These calculated values have been blurred a little, so none is exact

We ran approximate HSE06 on one O atom in an interstitial position and one Zr atom in place of a host Hf atom side by side in monoclinic HfO2 and found that its binding energy of the complex formed via Zr_Hf(0) + O_i(+2) → Zr_Hf–O_i(+2) is 0.46 eV.
When the nearest-neighbour configuration of H at an interstitial site and an interstitial H atom in θ-Al2O3 is calculated with approximate HSE06, the pair binding energy at total charge 0 is 1.14 eV.
We ran approximate HSE06 on a nearest-neighbor pair of an extra, interstitial fluorine atom and a zinc atom occupying a gallium site in wurtzite GaN (remark: Zn_Ga–F_i can rearrange into a lower defect; F_i can rearrange into a lower defect) and found that its binding energy (positive if they attract) (Fermi level at the conduction band's bottom) is -0.24 eV.
When the B vacancy with a single Be atom replacing B as its nearest neighbour in zinc-blende BAs is calculated with approximate HSE06, the neutral binding energy is 0.68 eV.
We ran approximate HSE06 on gallium substituting for silicon next to phosphorus on the silicon site in SiGe, ordered as zinc blende (the real alloy is random) (remark: Ga_Si–P_Si(0) can rearrange into a lower defect; P_Si(+1) can rearrange into a lower defect) and found that its Fermi-level-dependent binding energy at mid-gap is 0.07 eV.
When the H_i-H_i pair in HfZrO4 (Pc) (an ordered alloy) is calculated with approximate HSE06, the binding energy (positive if they attract) (between neutral defects) is 2.15 eV.
When Ga substituting for Si as a nearest neighbour of substitutional C on the Si site in silicon is calculated with approximate HSE06, the binding energy associated with C_Si(0) + Ga_Si(-1) → C_Si–Ga_Si(-1) is 0.64 eV.
When N on the O site beside a F_O substitution in rutile GeO2 (P42/mnm) is calculated with approximate HSE06 (remark: F_O–N_O(+4) may not be converged), the binding energy (positive if they attract) (F_O(+1) + N_O(+3) → F_O–N_O(+4)) is -0.21 eV.
We ran approximate HSE06 on a complex of substitutional boron on the aluminum sublattice and silicon substituting for aluminum in wurtzite AlN and found that its pair binding energy at total charge +1 is -0.03 eV.
We ran approximate HSE06 on As on the Si site next to a F interstitial in 4H-SiC and found that its binding energy when E_F lies at mid-gap is 0.56 eV.
We ran approximate HSE06 on the Cd_In-Mg_In pair in ZB InP and found that its binding energy (positive if they attract) (Cd_In(-1) + Mg_In(-1) → Cd_In–Mg_In(-2)) is -0.11 eV.
When one C atom in place of a host O atom directly beside S substituting for O in α-quartz SiO2 is calculated with approximate HSE06 (remark: C_O–S_O(-2) has rearranged away from the named sites), the association energy for C_O(-2) + S_O(0) → C_O–S_O(-2) is 1.96 eV.
We ran approximate HSE06 on a single C atom replacing N paired with Si on the N sublattice at nearest-neighbour distance in beta-Si3N4 and found that its binding energy associated with C_N(-1) + Si_N(-1) → C_N–Si_N(-2) is 0.01 eV.
When a complex of a vacancy on the boron site and a hydrogen atom at an interstitial site in cubic BN is calculated with approximate HSE06 (remark: v_B(-3) may not be converged), the binding energy (positive if they attract) (Fermi level at the conduction band's bottom) is 3.67 eV.
We ran approximate HSE06 on the 1NN complex of an extra O atom between lattice sites with In occupying one Ga site in beta-Ga2O3 (C2/m) (remark: the host may rearrange around In_Ga–O_i(+2)) and found that its binding energy of the +2 complex is 0.47 eV.
When a single F atom replacing O in the first coordination shell of C substituting for O in bixbyite In2O3 is calculated with approximate HSE06, the binding energy associated with C_O(+2) + F_O(+1) + 4 e⁻ → C_O–F_O(-1) is 0.53 eV.
We ran approximate HSE06 on a nearest-neighbor pair of interstitial Li and an Al atom occupying a Ge site in germanium and found that its binding energy (positive if they attract) (Al_Ge(-1) + Li_i(+1) → Al_Ge–Li_i(0)) is 0.05 eV.
We ran approximate HSE06 on Cl on S's site next to a vacancy of Zn in zinc-blende ZnS and found that its binding energy of the neutral pair is 3.74 eV.
When a complex of Ga in place of one As atom and Zn in place of one Ga atom in ZB GaAs is calculated with approximate HSE06, the defect-pair binding energy for Ga_As(0) + Zn_Ga(-1) → Ga_As–Zn_Ga(-1) is 0.61 eV.
When Al on Sc's site next to Al on Sc's site in cubic Sc2O3 is calculated with approximate HSE06, the binding energy (positive if they attract) (Al_Sc(0) + Al_Sc(+1) → Al_Sc–Al_Sc(+1)) is 0.01 eV.
We ran approximate HSE06 on one H atom in an interstitial position paired with an extra H atom between lattice sites at nearest-neighbour distance in zinc-blende GaSb and found that its binding energy for E_F pinned at the valence band's top is 1.02 eV.